A fitted model's guesses for possibly hypothetical materials (not first-principles results):

With ML-r2SCAN, we obtain for Ac1 Cu1 O8 W2 [P-1] a direction-averaged phonon thermal conductivity of the isotopically pure crystal at room temperature from the Boltzmann transport equation with r2SCAN of 1.77 W m-1 K-1.

Calculations on a-Y0.83Al0.11Hf0.06O1.53 with ML-r²SCAN with HSE06's shift (remark: a learned potential made the glass; this method failed a lab check) yield an estimated E_Tauc of 5.36 eV.

With ML-r²SCAN+rVV10 with HSE06 band edges, we obtain for Mn substituting for Bi in Bi4 Cu3 La3 [I-43d] (at the defect's most favorable μ limit) (remark: further charges may be stable) a formation energy with the Fermi level at midgap of 1.61 eV.

With ML-r²SCAN with HSE06 band edges, we obtain for Sc5Sn3 on AlSb(001) (remark: this method failed a lab check) an electron barrier height of 0.74 eV.

With ML-r²SCAN+rVV10, we obtain for a Sr(001) coating on MoC(10−10) (remark: this method failed a lab check) a work of interfacial separation per unit area of 2.27 J/m^2.

With ML-r2SCAN, we obtain for TmRh3B2 [P6/mmm] an E_form of -0.79 eV per atom.

With ML-r2SCAN, we obtain for the dilute limit of Sn doping in lanthanum [P63/mmc] an E_sol relative to the pure solute element of -1.78 eV.

With ML-r²SCAN with HSE06 band edges, we obtain for MoIr3 on Cd2SeTe(001) (remark: this method failed a lab check) an electron barrier height of 0.19 eV.

With ML-r²SCAN+rVV10, we obtain for Bi1 In2 P2 S6 Se1 [P-1] (T = 300 K) a κL (isotopically pure) of 0.68 W m-1 K-1.

Calculations on Al1 In7 Li8 Se2 Te14 [P-1] with ML-HSE06 with spin-orbit coupling where it matters yield an electron effective mass of 0.33 m₀.

Calculations on Pt2Y2O7 [Fd-3m] (at 300 K) with ML-r2SCAN yield a κL (isotopically pure) of 19.6 W m-1 K-1.

Calculations on Al1 Mg1 S4 Ti1 [Imma] (carriers: holes) with ML-HSE06 with spin-orbit coupling where it matters, averaged at 300 K, over all directions yield an average effective mass of holes with the HSE06 hybrid functional of 2.74 m₀.

Calculations on O3 V1 Zr1 (11-20) [R3c] with ML-r2SCAN yield an ionization energy of 3.87 eV.

Calculations on Cu(001) on TiSi(001) (FeB structure) with ML-r²SCAN+rVV10 (remark: this method failed a lab check) yield a work of interfacial separation per unit area of 3.08 J/m^2.

With ML-r²SCAN+U, we obtain for paired Mn-on-Ti and Ti-on-Mn antisites in Mn1 O8 Ra4 Ti1 [Cmmm] (charge: 0) an antisite pair formation energy (nearby sites) of 0.07 eV.

With ML-r2SCAN, we obtain for paired Ir-on-Sr and Sr-on-Ir antisites in Ir2 Sr5 [C2/c] (charge: 0) an antisite pair formation energy (nearby sites) of 4.11 eV.